Machine-learning estimates for known or invented materials (not simulated directly):

Compound  Functional  Remark  Work of separation per unit area [J m⁻²]
P63/mmc Hf(10-10) on P63/mmc Zn(0001)  ML-r2SCAN+rVV10  this method failed a lab check  3.04
Fm3̄m Pt (100) on R3̄ ScCl₃ (0001)  ML-r2SCAN+rVV10  this method failed a lab check  0.37
P4̄m2 AlGaAs₂ (001) [zincblende (100)] on Fm3̄m Li₂O (111)  ML-r2SCAN+rVV10  this method failed a lab check  0.78
I4̄2m Cu₂CdSnTe₄ (101) on P3₂21 SiO₂ (011̄1)  ML-r2SCAN+rVV10  this method failed a lab check  0.83
Pm3̄m SrZrO₃ (110) on Pm3̄m PrCd (111)  ML-r2SCAN+rVV10  this method failed a lab check  1.67
Pm3̄m YPd₃ (110) on C2/m BaBiO₃ (101̄)  ML-r2SCAN+rVV10  this method failed a lab check  2.90
Pnma Cr3C(001) on Pm-3m ZrRh3(111)  ML-r2SCAN+rVV10  this method failed a lab check  5.48
P4₂/nmc ZrO₂ (001) on R3̄m Bi₃Se₄ (0001), fit 2  ML-r2SCAN+rVV10  this method failed a lab check  0.35
I41/amd ZrSiO4(100) on R-3m Sb2Te3(0001)  ML-r2SCAN+rVV10  this method failed a lab check  0.32
Pbcn Mo₂C (010) on P4/nmm PrOI (001)  ML-r2SCAN+rVV10  this method failed a lab check  0.58
P6₃mc AlN (101̄0) on Pmc2₁ ScGaN₂ (110) [wurtzite (10-10)]  ML-r2SCAN+rVV10  this method failed a lab check  2.65
Im3̄m Ta (110) on Fm3̄m BaF₂ (111), fit 3  ML-r2SCAN+rVV10  this method failed a lab check  0.74
C2/m SrBi₂O₄ (100) on Fd3̄m Si (100)  ML-r2SCAN+rVV10  this method failed a lab check  0.83
Fm3̄m Pd (100) on P4/mmm CuAu (001)  ML-r2SCAN+rVV10  this method failed a lab check  4.16
I4₁/amd Mo₂N (001) on P6̄m2 InSe (0001)  ML-r2SCAN+rVV10  this method failed a lab check  1.12
Fm-3m TaC(100) on Amm2 KNbO3(100), fit 2  ML-r2SCAN+rVV10  this method failed a lab check  0.52